Properties predicted by machine learning for materials that may not exist (not simulated directly):

[ML-r2SCAN+rVV10] a-Se-S-Sb (33 at.% S and 9 at.% Sb, balance Se) (remark: a learned potential made the glass): energy of formation from the elements = 0.07 eV atom⁻¹
[ML-r2SCAN+rVV10] a-In-Sn-Al-Zn-O (cation ratio In:Sn:Al:Zn = 33:28:23:16) (remark: a learned potential made the glass): energy of formation from the elements = -2.06 eV atom⁻¹
[ML-r2SCAN+rVV10] a-B-N-C (24 at.% N and 11 at.% C, balance B, 3.236 g/cc) (remark: a learned potential made the glass): energy of formation from the elements = -0.17 eV atom⁻¹
[ML-r2SCAN+rVV10] amorphous Y36W24Si23Lu17 oxide (remark: a learned potential made the glass): energy of formation from the elements = -3.19 eV atom⁻¹
[ML-r2SCAN+rVV10] amorphous Si12Ge16Se52S20 (remark: a learned potential made the glass): energy of formation from the elements = -0.28 eV atom⁻¹
[ML-r2SCAN+rVV10] a-Si-Ca-P-O (cation ratio Si:Ca:P = 46:44:10) (remark: a learned potential made the glass): energy of formation from the elements = -3.14 eV atom⁻¹
[ML-r2SCAN+rVV10] a-Si-Nb-N-H (26 at.% Nb, 11 at.% N and 10 at.% H, balance Si, 2.433 g/cc) (remark: a learned potential made the glass): energy of formation from the elements = -0.15 eV atom⁻¹
[ML-r2SCAN+rVV10] a-(Zr0.86Si0.14)O2 (remark: a learned potential made the glass): energy of formation from the elements = -3.56 eV atom⁻¹
[ML-r2SCAN+rVV10] amorphous Sb44Si19Te37 (remark: a learned potential made the glass): energy of formation from the elements = 0.08 eV atom⁻¹
[ML-r2SCAN+rVV10] amorphous Hf66Al22Zn12 oxynitride with 22% N (remark: a learned potential made the glass): energy of formation from the elements = -2.98 eV atom⁻¹
[ML-r2SCAN+rVV10] a-Al-Si-Zr-O (cation ratio Al:Si:Zr = 45:32:23) (remark: a learned potential made the glass): energy of formation from the elements = -3.21 eV atom⁻¹
[ML-r²SCAN] amorphous Fe-Zr-Ni-Al alloy (10 at.% Zr, 9 at.% Ni and 8 at.% Al, balance Fe) (remark: a learned potential made the glass): energy of formation from the elements = 0.01 eV atom⁻¹
[ML-r2SCAN+rVV10] amorphous Hf64Mg27Al9 oxide (remark: a learned potential made the glass): energy of formation from the elements = -3.53 eV atom⁻¹
[ML-r2SCAN+rVV10] a-Al-Ti-Ta-Ge-O (cation ratio Al:Ti:Ta:Ge = 43:24:17:16) (remark: a learned potential made the glass): energy of formation from the elements = -2.94 eV atom⁻¹
[ML-r2SCAN+rVV10] a-Se-Ge-As (35 at.% Ge and 3 at.% As, balance Se) (remark: a learned potential made the glass): energy of formation from the elements = -0.17 eV atom⁻¹
[ML-r²SCAN] a-Ta-Sc-N (27 at.% Sc and 15 at.% N, balance Ta) (remark: a learned potential made the glass): energy of formation from the elements = -0.30 eV atom⁻¹